Machine-learning estimates, not calculations

Compound  Theory  Remark  Work of separation [J/m²]
cubic Ta3Al2C (100) on rhombohedral Al2O3 (01-12)  estimated r2SCAN+rVV10  this method failed a lab check: work of separation  1.93
cubic KBr (100) on tetragonal Ba2HfS4 (001)  estimated r2SCAN+rVV10  -  0.29
rhombohedral Zr3O (0001) on antifluorite Li2O (111)  estimated r2SCAN+rVV10  this method failed a lab check: work of separation  1.36
α-Al (111) on trigonal SnSe2 (0001)  estimated r2SCAN+rVV10  this method failed a lab check: work of separation  1.37
rhombohedral BiFeO3 (11-20) on cubic CaF2 (110)  estimated r2SCAN+rVV10  -  1.11
cubic IrP3 (100) on cubic AgBr (100)  estimated r2SCAN+rVV10  -  0.68
bcc Mo (110) on orthorhombic Ag3Sn (100)  estimated r2SCAN+rVV10  -  3.21
hexagonal Zr (10-10) on hexagonal LiPd (10-10)  estimated r2SCAN+rVV10  -  3.72